A fitted model's guesses for possibly hypothetical materials (not simulated directly):

Q: What does ML-r2SCAN give for Ba(ClO4)2 [Fddd]?
A: The electronic permittivity by r2SCAN is 2.47.

Task: estimate the ML-r2SCANh result for AuScSnS₃ [Pnma, No. 62].
Answer: electronic permittivity 9.8

Task: estimate the ML-r2SCANh result for NaSrSiO₃(OH) [P2₁, No. 4].
Answer: electronic permittivity 2.60

Task: estimate the ML-HSE06 result for MgMn₃TiO₈ [C2/m, No. 12].
Answer: electronic permittivity 4.63

Task: estimate the ML-HSE06 result for CaGa₂O₄ [P6₃, No. 173].
Answer: electronic permittivity 3.02

Q: What does ML-HSE06 give for MnBr₂ [P3̄m1, No. 164]?
A: The electronic permittivity is 3.64.

Q: What does ML-r2SCAN give for LiHf8MnP3O24 [I4mm]?
A: The electronic permittivity by r2SCAN is 3.89.

Q: What does ML-HSE06 give for TlFeGe₂SbAsO₁₂ [P3̄1c, No. 163]?
A: The electronic permittivity is 4.26.

Q: What does ML-r2SCANh give for Ba(O₂)₄ [I4₁/a, No. 88]?
A: The electronic permittivity is 3.46.

Task: estimate the ML-HSE06, on the structure from r2SCAN result for BaMnTeO₆ [P312, No. 149].
Answer: electronic permittivity 3.76

Task: estimate the ML-HSE06, on the structure from r2SCAN0 result for GeSiB₂P₄O₁₃ [P1, No. 1].
Answer: electronic permittivity in HSE06 2.64

Task: estimate the ML-r2SCAN result for YBO3 [Pnma].
Answer: electronic permittivity by r2SCAN 3.36